Within ML-r2SCAN+rVV10, orthorhombic Ge₂ON₂(010) with a fcc Pt(111) overlayer (remark: this method failed a lab check) is found to have a work per unit area to separate the interface into two free surfaces of 2.36 J/m2.

trigonal La₂O₃(0001) with a fcc Co(111) overlayer was studied in ML-r2SCAN+rVV10 (remark: this method failed a lab check), where its work per unit area to separate the interface into two free surfaces equals 1.33 J/m2.

Within ML-r2SCAN+rVV10, tetragonal Cu₂ZnSiTe₄(110) with a hexagonal Mo₂GaC(10-12) overlayer, fit 2 (remark: this method failed a lab check) is found to have a work per unit area to separate the interface into two free surfaces of 1.94 J/m2.

Within ML-r2SCAN+rVV10, I41md TaP(001) on C2/c YNbO4(010) (remark: this method failed a lab check) is found to have a work per unit area to separate the interface into two free surfaces of 2.36 J/m2.

I4/mcm Hf2Si(101) on Aea2 Si2CN4(100) was studied in ML-r2SCAN+rVV10 (remark: this method failed a lab check), where its work per unit area to separate the interface into two free surfaces equals 2.16 J/m2.

cubic LiBr(100) with a cubic NaBr(100) overlayer was studied in ML-r2SCAN+rVV10 (remark: this method failed a lab check), where its work per unit area to separate the interface into two free surfaces equals 0.30 J/m2.

Within ML-r2SCAN+rVV10, rhombohedral SrZrN₂(10-14) with a TaN(10-10) (P-62m) overlayer (remark: this method failed a lab check) is found to have a work per unit area to separate the interface into two free surfaces of 2.73 J/m2.

Fm-3m Pt(111) on P4/nmm LaCuOS(101) was studied in ML-r2SCAN+rVV10 (remark: this method failed a lab check), where its work per unit area to separate the interface into two free surfaces equals 1.75 J/m2.

tetragonal La₂Pd₂O₅(100) with a tetragonal Bi₂OS₂(001) overlayer was studied in ML-r2SCAN+rVV10 (remark: this method failed a lab check), where its work per unit area to separate the interface into two free surfaces equals 0.82 J/m2.

Fm-3m MgO(100) on Cmc21 SrBi2Ta2O9(100) was studied in ML-r2SCAN+rVV10 (remark: this method failed a lab check), where its work per unit area to separate the interface into two free surfaces equals 0.99 J/m2.

hexagonal Ti₂AlC(0001) with a trigonal SiO₂(10-10) overlayer was studied in ML-r2SCAN+rVV10 (remark: this method failed a lab check), where its work per unit area to separate the interface into two free surfaces equals 4.37 J/m2.

Within ML-r2SCAN+rVV10, Fm-3m TaC(100) on Cmc21 K2S3(110) (remark: this method failed a lab check) is found to have a work per unit area to separate the interface into two free surfaces of 0.60 J/m2.

cubic Rb₂Se(111) with a hexagonal Ti(10-10) overlayer was studied in ML-r2SCAN+rVV10 (remark: this method failed a lab check), where its work per unit area to separate the interface into two free surfaces equals 0.80 J/m2.

Within ML-r2SCAN+rVV10, hexagonal K₃P(10-10) with a hexagonal Nb₅N₆(0001) overlayer (remark: this method failed a lab check) is found to have a work per unit area to separate the interface into two free surfaces of 1.32 J/m2.

Within ML-r2SCAN+rVV10, rhombohedral MgCN₂(11-20) with a fergusonite GdNbO₄(010) overlayer (remark: this method failed a lab check) is found to have a work per unit area to separate the interface into two free surfaces of 0.85 J/m2.

perovskite LaRhO₃(110) with a C15 YNi₂(110) overlayer was studied in ML-r2SCAN+rVV10 (remark: this method failed a lab check), where its work per unit area to separate the interface into two free surfaces equals 4.33 J/m2.